Rough figures, taken from calculations and perturbed at random

Task: estimate the approximate HSE06 result for F on O's site next to Ge on Al's site in alpha-Al2O3 (R-3c).
Answer: binding energy (positive if they attract) (between neutral defects) 4.25 eV

Task: estimate the approximate HSE06 result for the Au-Cr pair (Au_{Si}–Cr_{i}) in Si.
Answer: binding energy (positive if they attract) (Au_Si(0) + Cr_i(+1) → Au_Si–Cr_i(+1)) 0.65 eV

Task: estimate the approximate HSE06 result for the Sn-F pair (Sn_{Ge}–F_{i}) in zinc blende Si0.5Ge0.5 (alloy in an ordered configuration) (remark: Sn_Ge(0) can rearrange into a lower defect; F_i can rearrange into a lower defect).
Answer: binding energy (positive if they attract) (Sn_Ge(0) + F_i(-1) → Sn_Ge–F_i(-1)) -0.37 eV

Q: What does approximate HSE06 give for the F-H pair (F_{O}–H_{i}) in α-quartz GeO2?
A: The binding energy (positive if they attract) (F_O(-1) + H_i(+1) → F_O–H_i(0)) is 1.17 eV.